{"compound": "amorphous Fe94Al6 oxide", "method": "ML-r2SCAN with HSE06's shift", "remark": "a learned potential made the glass; this method failed a lab check", "estimated Tauc gap [eV]": 3.80}
{"compound": "CaMgSnS4", "space_group": "Pnma", "method": "ML-DFT-HSE06", "estimated energy gap [eV]": 3.15}
{"compound": "CaMg2(SO4)3", "space_group": "P6_3/m", "method": "ML-DFT-r2SCAN", "effective mass (holes) [m_0]": 8.9}
{"compound": "Sr3HfTi2O9", "space_group": "P-3m1", "system": "(0001) surface", "method": "ML-DFT-r2SCAN", "ionization potential [eV]": 4.88}
{"compound": "HfTi3C2", "space_group": "P-3m1", "system": "(0001) surface", "method": "ML-RPBE", "E_ads(H) from RPBE [eV]": -1.28}
{"compound": "CaEuMn2N4", "space_group": "Pmm2", "method": "ML-DFT-r2SCAN", "estimated energy gap [eV]": 0.00}
{"compound": "RhTe in contact with 3C-SiC(110)", "method": "ML-r2SCAN with HSE06 band edges", "remark": "this method failed a lab check", "electron barrier height [eV]": 0.59}
{"compound": "Ta6NiSn2", "space_group": "P-62m", "method": "ML-DFT-r2SCAN", "E_form [eV per atom]": -0.04}